ML-r2SCAN with HSE06 band edges gives Er on Cd's site in CdS [F-43m] (remark: further charges may be stable; 4f levels left out) a (0/+) CTL above the VBM of 2.07 eV.
ML-r2SCAN with HSE06 band edges gives La on Ca's site in CaS [Fm-3m] (remark: further charges may be stable) a (0/+) CTL above the VBM of 3.38 eV.
ML-DFT-HSE06 predicts that Mo on Fe's site in Fe7CoMo4O24 [I4/mmm] (remark: further charges may be stable) has a (0/+) CTL above the VBM of 2.37 eV.
ML-r2SCAN with HSE06 band edges gives an iridium-site vacancy in Ta4Ir5As5 [I-4, No. 82] (remark: further charges may be stable) a (0/+) CTL above the VBM of 1.21 eV.
ML-r2SCAN with HSE06 band edges predicts that an oxygen-site vacancy in Lu2O3 [Ia-3, No. 206] (remark: further charges may be stable) has a (0/+) CTL above the VBM of 3.92 eV.
ML-DFT-HSE06 predicts that oxygen substituting for arsenic in Ta4Co5As5 [I-4, No. 82] (remark: further charges may be stable) has a (0/+) CTL above the VBM of 0.70 eV.
ML-DFT-HSE06 gives sulfur substituting for nitrogen in BaMg3TiN4 [Cm, No. 8] (remark: further charges may be stable) a (0/+) CTL above the VBM of 2.88 eV.
ML-DFT-HSE06 gives In on Cd's site in Cd3BeSe4 [P-43m] (remark: further charges may be stable) a (0/+) CTL above the VBM of 2.09 eV.
ML-r2SCAN with HSE06 band edges predicts that indium substituting for magnesium in Mg2P2O7 [C2/m, No. 12] (remark: further charges may be stable) has a (0/+) CTL above the VBM of 5.19 eV.
ML-DFT-HSE06 gives interstitial hydrogen in Mg3B6C8 [C2/c, No. 15] (remark: further charges may be stable) a (0/+) CTL above the VBM of 1.16 eV.
ML-DD-RSH-CAM predicts that As vacancy in Ba2Ca2SnAs2P2 [P-1] (remark: further charges may be stable) has a (0/+) CTL above the VBM of 1.44 eV.
ML-r2SCAN with HSE06 band edges gives nitrogen substituting for aluminum in Al2Si2O7 [C2/c, No. 15] (remark: further charges may be stable) a (0/+) CTL above the VBM of 2.23 eV.
ML-DFT-HSE06 predicts that niobium substituting for titanium in Ca2ZrTiSi2O10 [P-1, No. 2] (remark: further charges may be stable) has a (0/+) CTL above the VBM of 3.94 eV.
ML-r2SCAN+rVV10 with HSE06 band edges predicts that F on O's site in Lu(OH)2Cl [P21/m] (remark: further charges may be stable) has a (0/+) CTL above the VBM of 5.06 eV.
ML-DFT-HSE06 gives I on Cs's site in Cs3IO5 [P4/nmm] (remark: further charges may be stable) a (0/+) CTL above the VBM of 1.59 eV.
ML-DFT-HSE06 gives interstitial hydrogen in ZnV2O6 [C2/m, No. 12] (remark: further charges may be stable) a (0/+) CTL above the VBM of 2.18 eV.
ML-r2SCAN with HSE06 band edges predicts that sulfur on the zinc site in In2ZnS4 [Pnma, No. 62] (remark: further charges may be stable) has a (0/+) CTL above the VBM of 0.92 eV.
ML-DFT-HSE06 predicts that samarium substituting for magnesium in inverse spinel MgGa2O4 [P4_122, No. 91] (remark: further charges may be stable; 4f levels left out) has a (0/+) CTL above the VBM of 4.79 eV.
ML-r2SCAN with HSE06 band edges predicts that cerium substituting for lutetium in Lu2Sn2O7 [Fd-3m, No. 227] (remark: further charges may be stable) has a (0/+) CTL above the VBM of 2.71 eV.
ML-DFT-HSE06 gives interstitial hydrogen in PtS2 [P-3m1, No. 164] (remark: further charges may be stable) a (0/+) CTL above the VBM of 0.89 eV.
ML-r2SCAN+rVV10 with HSE06 band edges predicts that sulfur on the calcium site in ordered CaSe0.75S0.25 [Pmn2_1, No. 31] (remark: further charges may be stable) has a (0/+) CTL above the VBM of 0.81 eV.
ML-DFT-HSE06 predicts that oxygen substituting for arsenic in Mg2Si2AsP3 [C2, No. 5] (remark: further charges may be stable) has a (0/+) CTL above the VBM of 1.05 eV.
ML-DFT-HSE06 predicts that Sn on Bi's site in DyBi2O4I [P4/mmm] (remark: further charges may be stable; 4f levels left out) has a (0/+) CTL above the VBM of 0.86 eV.
ML-DFT-HSE06 gives Al on Zn's site in ZnGa2O4 [Fd-3m] (remark: further charges may be stable) a (0/+) CTL above the VBM of 4.46 eV.
ML-DFT-HSE06 gives an arsenic-site vacancy in ordered AlSb0.125As0.875 [F-43m, No. 216] (remark: further charges may be stable) a (0/+) CTL above the VBM of 1.14 eV.
ML-DFT-HSE06 gives erbium on the mercury site in Er2HgS4 [Fd-3m, No. 227] (remark: further charges may be stable; 4f levels left out) a (0/+) CTL above the VBM of 1.32 eV.
ML-DD-RSH-CAM gives Au on Sr's site in Sr2CoNbO6 [Fm-3m] (remark: further charges may be stable) a (0/+) CTL above the VBM of 2.03 eV.
ML-DFT-HSE06 gives lanthanum substituting for potassium in KScTe2 [R-3m, No. 166] (remark: further charges may be stable) a (0/+) CTL above the VBM of 1.48 eV.
ML-DD-RSH-CAM gives Bi on Mg's site in Mg2Bi2Se5 [P-3m1] (remark: further charges may be stable) a (0/+) CTL above the VBM of 1.35 eV.
ML-DFT-HSE06 predicts that interstitial hydrogen in GaNpO4 [P2/c, No. 13] (remark: further charges may be stable) has a (0/+) CTL above the VBM of 2.08 eV.
ML-r2SCAN with HSE06 band edges predicts that a molybdenum self-interstitial in MoO2 [I4/m, No. 87] (remark: further charges may be stable) has a (0/+) CTL above the VBM of 1.49 eV.
ML-DD-RSH-CAM gives an oxygen-site vacancy in CaY2SnO6 [R-3, No. 148] (remark: further charges may be stable) a (0/+) CTL above the VBM of 4.17 eV.